zircon-type ScPO4(100)/Cu(001) interface by ML-r²SCAN+rVV10 with HSE06 band edges -> Schottky barrier to the conduction band 1.96 eV
X2 oxyorthosilicate-type Y2SiO5(001)/Ti(0001) interface by ML-r²SCAN+rVV10 with HSE06 band edges -> Schottky barrier to the conduction band 2.07 eV
Ga3Nb6Hf11C11 [R-3m] by ML-r2SCAN meta-GGA -> estimated band gap 0.00 eV
Nb3Pr2NO9 [P1], temperature: 300 by ML-r2SCAN meta-GGA -> isotopically pure average lattice thermal conductivity at 300 K (r2SCAN, BTE) 2.52 W m⁻¹ K⁻¹
64.1ZrO2-30.7Ta2O5-5.2HfO2 glass (mol%) by ML-r2SCAN meta-GGA (remark: a learned potential made the glass) -> low-frequency dielectric constant 21.2
amorphous Al42Ti17W28Nb13 by ML-r2SCAN meta-GGA (remark: a learned potential made the glass; the modulus is about 15% above a fully relaxed glass's) -> Young's modulus (Y) 155 GPa
Bi2AgLiSe4 [P2/m] by ML-r2SCAN meta-GGA -> hole mass 0.36 m_e
amorphous Lu2Si2O7 on GaN by ML-r²SCAN with hybrid band edges (remark: a learned potential made the glass; this method failed a lab check) -> conduction band offset (Lu2Si2O7 relative to GaN) 2.78 eV
SbS2 [C2/m], tellurium substituting for antimony by an ML model of the study of a defect (r²SCAN+rVV10, against HSE06's band edges) (remark: further charges may be stable) -> E_f(defect) at E_F = (E_V + E_C)/2 for the most favorable chemical potentials 0.55 eV
TiC(100)/1L-PtS2 junction by ML-r²SCAN+rVV10 -> unrelaxed separation energy per unit area 0.69 J/m^2
CuZnNa4Rb2O5 [P42/mnm] by ML-HSE06 hybrid DFT -> estimated band gap 2.99 eV
WNb3S8 [P3m1] by ML-r²SCAN+rVV10 -> plasma frequency ω_p 1.55 eV